Formula	Method	Unrelaxed work of separation [J/m²]
tin selenide monolayer/tantalum carbide (100) interface	ML-r²SCAN+rVV10	0.85
monolayer ZrS2 on Mo(110)	ML-r²SCAN+rVV10	2.50